Machine-learning estimates, not calculations

When one Ta atom in place of a host Hf atom and As substituting for Hf on neighbouring sites in monoclinic HfO2 is calculated with surrogate HSE06 (remark: shallow levels aren't counted), the transition level above valence band (-3/-4) is 5.65 eV.
We ran estimated HSE06 on the Ca_Zr-Hf_Zr pair in monoclinic ZrO2 and found that its binding energy (positive if they attract) (Fermi level at the conduction band's bottom) is 0.02 eV.
When a complex of a vanadium dopant on a Si site and a Mn interstitial in 4H-SiC is calculated with ML-HSE06, the binding energy (positive if they attract) (vanadium_Si(0) + Mn_i(+2) → vanadium_Si–Mn_i(+2)) is 1.23 eV.
When a nearest-neighbor pair of a Ge atom occupying a C site and Au at a C site in cubic diamond (C) is calculated with ML-HSE06, the association energy for Au_C(+1) + Ge_C(0) → Au_C–Ge_C(+1) is 1.47 eV.
When the first-neighbour pair formed by La substituting for Ge and the F interstitial in quartz-type GeO2 is calculated with ML-estimated HSE06, the binding energy of the 0 complex is 1.68 eV.
When Mg on Zn's site next to S on O's site in crystalline InGaZnO4, with Ga and Zn ordered in rows is calculated with ML-predicted HSE06 (remark: shallow levels aren't counted), the transition level above valence band (+2/0) is 1.12 eV.
We ran ML-estimated HSE06 on Mn on Al's site next to Si on N's site in w-AlN and found that its defect-pair binding energy for Mn_Al(+1) + Si_N(+2) → Mn_Al–Si_N(+3) is 1.91 eV.
We ran ML-estimated HSE06 on Hf on the Ga sublattice in the first coordination shell of interstitial Cu in wurtzite GaN (space group P63mc) and found that its reaction energy gain for Hf_Ga(+1) + Cu_i(+1) → Hf_Ga–Cu_i(+2) is -0.22 eV.
We ran surrogate HSE06 on the nearest-neighbour pair of the La_Al substitutional defect and a single Be interstitial in sapphire (Al2O3) and found that its binding energy with the Fermi level at the valence band's top is -0.67 eV.
We ran surrogate r2SCAN on the -1 state of Lu_Zn + V_Zn complex in ZnO (space group P63mc) (wurtzite) and found that its migration barrier is 1.34 eV.
We ran surrogate HSE06 on a V_N vacancy beside tellurium substituting for nitrogen in β-Si3N4 and found that its binding energy (attraction positive) for Te_N(+1) + v_N(+1) → Te_N–v_N(+2) is 0.5 eV.
When the interstitial Ru atom in charge state +2 in BeO (wurtzite) is calculated with estimated r2SCAN, the diffusion barrier is 2.51 eV.